Surrogate-model predictions

| Formula | Method | Remark | Result |
|---|---|---|---|
| B-terminated scandium diboride (11−21) (aluminium diboride structure)–platinum(001) interface | estimated r²SCAN+rVV10 | this method has passed no lab check, and failed one on pairs that react | work of interfacial separation per unit area 5.11 J/m^2 |
| orthorhombic FeAl6(111) on a tetragonal Ti4O5(101) substrate | estimated r²SCAN+rVV10 | - | interface separation energy 2.9 J/m^2 |
| orthorhombic hafnium pentatelluride (010) on an orthorhombic scandium digermanide (010) substrate | estimated r²SCAN+rVV10 | - | interface separation energy 1.14 J/m^2 |
| Fd-3m NdPt2(100) on P63/mmc WS2(0001) | estimated r²SCAN+rVV10 | this method failed a lab check: work of separation | interface separation energy 1.05 J/m^2 |
| orthorhombic titanium monosilicide (001) on a bcc molybdenum(110) substrate | estimated r²SCAN+rVV10 | - | interface separation energy 3.93 J/m^2 |
| tetragonal tin(110) on a C40 niobium digermanide (10-11) substrate | estimated r²SCAN+rVV10 | - | interface separation energy 1.74 J/m^2 |
| tetragonal titanium aluminide (101) on a cubic beryllium selenide (111)A substrate | estimated r²SCAN+rVV10 | this method failed a lab check: work of separation | interface separation energy 1.42 J/m^2 |
| cubic scandium trialuminide (110) on a tetragonal niobium phosphide (101) substrate | estimated r²SCAN+rVV10 | - | interface separation energy 2.63 J/m^2 |
| cubic nickel monoaluminide (110) on a bcc niobium(100) substrate | estimated r²SCAN+rVV10 | - | interface separation energy 3.47 J/m^2 |
| Cmcm Zr3AlN(001) on Fm-3m Ir(110) | estimated r²SCAN+rVV10 | - | interface separation energy 5.49 J/m^2 |
| hexagonal carbon(0001) on a trigonal silver subfluoride (10-10) substrate | estimated r²SCAN+rVV10 | - | interface separation energy 0.4 J/m^2 |
| Fm-3m ScS(100) on Pm-3n W(110) | estimated r²SCAN+rVV10 | - | interface separation energy 2.43 J/m^2 |
| sodium chloride (110) (rock salt structure)–tantalum(110) interface | estimated r²SCAN+rVV10 | this method failed a lab check: a work of adhesion's change between two substrates | work of interfacial separation per unit area 0.66 J/m^2 |
| bcc tungsten(110) on a WC-type molybdenum phosphide (10-10) substrate | estimated r²SCAN+rVV10 | - | interface separation energy 4.67 J/m^2 |
| Amm2 BaTiO3(010) on Pnma CaZrO3(100) | estimated r²SCAN+rVV10 | - | interface separation energy 2.73 J/m^2 |
| fcc palladium(100) on a cubic LuRh2(100) substrate | estimated r²SCAN+rVV10 | - | interface separation energy 4.16 J/m^2 |
| γ′-Cu3Al(001) on a tetragonal ditantalum silicide (112) substrate | estimated r²SCAN+rVV10 | - | interface separation energy 3.92 J/m^2 |
| monoclinic Nb2Se(001) on a monoclinic titanium monoxide (201) substrate | estimated r²SCAN+rVV10 | - | interface separation energy 1.68 J/m^2 |
| Pm-3m HoHg(100) on Fd-3m LuIr2(111) | estimated r²SCAN+rVV10 | - | interface separation energy 3.93 J/m^2 |
| L12 ScRh3(100) on a tetragonal ditantalum silicide (101) substrate | estimated r²SCAN+rVV10 | - | interface separation energy 5.36 J/m^2 |
| hcp thallium(10-10) on a hexagonal dysprosium(10-10) substrate | estimated r²SCAN+rVV10 | - | interface separation energy 2.17 J/m^2 |
| disilicon dinitride oxide (010) (sinoite structure)–titanium aluminide (101) interface | estimated r²SCAN+rVV10 | this method failed its lab check | work of interfacial separation per unit area 2.57 J/m^2 |
| silica(001) (I-42d) on a cubic hafnium oxide (110) substrate | estimated r²SCAN+rVV10 | - | interface separation energy 2.85 J/m^2 |
| cubic iridium(100) on a monoclinic tantalum diarsenide (10-1) substrate | estimated r²SCAN+rVV10 | - | interface separation energy 3.55 J/m^2 |